Rough figures, taken from calculations and perturbed at random

m-HfO2, N_O–Mg_Hf center | approximate DFT-HSE06 (remark: the host may rearrange around Mg_Hf–N_O(+5); Mg_Hf–N_O(+5) may not be converged; Mg_Hf–N_O(+3) has rearranged away from the named sites) | transition level (5+/3+) above E_v 0.52 eV
3C-SiC, C_Si–Al_Si center | approximate DFT-HSE06 | acceptor level (0/−) above E_v 0.38 eV
α-Al2O3 (R-3c, #167), N_O–Ga_Al center | approximate DFT-HSE06 | triple donor level (3+/2+) above E_v 0.98 eV
monoclinic ZrO2 (P21/c), vacancy of O next to a vacancy of Zr | approximate DFT-HSE06 (remark: the host may rearrange around v_O–v_Zr(+1); the host may rearrange around v_O–v_Zr(0)) | donor level (+/0) above E_v 1.56 eV
MgO, v_Mg–F_O center | approximate DFT-HSE06 | acceptor level (0/−) above E_v 0.27 eV
HfSiO4 (I41/amd), La on Hf's site next to P on Si's site | approximate DFT-HSE06 | donor level (+/0) above E_v 0.21 eV
AlN, Ti_Al–Be_Al center | approximate DFT-HSE06 | acceptor level (0/−) above E_v 4.29 eV
alpha-quartz SiO2 (P3221), Ga on Si's site next to S on O's site | approximate DFT-HSE06 | acceptor level (0/−) above E_v 2.51 eV
HfZrO4 (Pc), Y on Zr's site next to Y on Zr's site, an ordered alloy | approximate DFT-HSE06 | transition level (0/2−) above E_v 0.98 eV
wurtzite GaN (P63mc), C on Ga's site next to In on Ga's site | approximate DFT-HSE06 | double donor level (2+/+) above E_v 0.61 eV
cubic Y2O3, Si_Y–Ge_Y center | approximate DFT-HSE06 | transition level (0/2−) above E_v 4.33 eV
β-Si3N4, B_Si–B_Si center | approximate DFT-HSE06 | double acceptor level (−/2−) above E_v 1.97 eV